Output of a DFT surrogate for known or invented materials (not calculations)

With ML-r²SCAN with HSE06 band edges, we obtain for V_Ag in Ra₄AgAuO₆ (space group Cmcm) (remark: further charges may be stable) an E(0/−) - E_VBM of 0.59 eV.